Formula & Space group & Theory & Remark & Result \\
\hline
SiNiGeRh & P63/mmc & ML-r²SCAN & without LO-TO splitting & maximum zone-center phonon frequency (no LO-TO splitting) 374 1/cm \\
bilayer Hf2PS2 & - & ML-r²SCAN+rVV10 & this method failed a lab check & work of separation W_sep 0.324 J m-2 \\
Cs3H20C30I2Cl3 & No. 1 & ML-HSE & - & estimated bandgap energy 1.65 eV \\
amorphous Ge18Sb72S10 & - & ML-r²SCAN+rVV10 & a learned potential made the glass & Young's modulus 34.3 GPa \\
InTaS4 & P1 & ML-r²SCAN+rVV10 & - & ΔEf -0.86 eV atom⁻¹ \\
Ag2H6BrN2Cl & Cc & ML-r²SCAN and r²SCAN+rVV10 & - & ion-clamped dielectric constant 3.36 \\
La3Al3Pt2 & Cmcm & ML-r²SCAN & - & Drude plasma frequency 2.63 eV \\
Li2MoTe3 & P1 & ML-r²SCAN & - & effective hole mass 1.18 mₑ \\
amorphous Se0.54Ta0.35Si0.11 & - & ML-r²SCAN with HSE06's shift & a learned potential made the glass; this method failed a lab check & estimated Tauc bandgap Eg 2.09 eV \\
cobalt containing dissolved selenium at 500 kelvin & - & ML-r²SCAN & - & intergranular segregation free energy -0.80 eV \\
Rh2P on β-Ga2O3(100) & - & ML-r²SCAN with HSE06 band edges & this method failed a lab check & electron Schottky barrier 0.84 eV \\
cubic Pr2O3(110)/YSF(0001) heterostructure & - & ML-r²SCAN+rVV10 with HSE06 band edges & 4f levels left out & valence-band offset (Pr2O3 minus YSF) -0.64 eV \\
Ir(111) on CuAlS2(110) & - & ML-r²SCAN+rVV10 with HSE06 band edges & this method failed a lab check & electron Schottky barrier 1.54 eV \\
V5Hf4CSe9S2 & No. 164 & ML-r²SCAN & - & ΔEf -1.27 eV atom⁻¹ \\
RbCl(100) on top of NiF2(100) & - & ML-r²SCAN+rVV10 & this method failed a lab check & W_sep 0.34 J m-2 \\
4H-SiC(0001) with a Zr2Pd overlayer & - & ML-r²SCAN with HSE06 band edges & this method failed a lab check & electron Schottky barrier 1.12 eV \\